| Crystal | Method | Remark | Result |
|---|---|---|---|
| R-3m NaHoS2(0001) on Fd-3m Si(110) | ML-r2SCAN+rVV10 with HSE06 band edges | 4f levels left out | valence band discontinuity ΔEv (positive if higher in NaHoS₂) 0.04 eV |
| P-3m1 Ag2BaS2(0001) on P63/mmc WS2(0001) | ML-r2SCAN+rVV10 with HSE06 band edges | - | valence band discontinuity ΔEv (positive if higher in Ag₂BaS₂) 0.26 eV |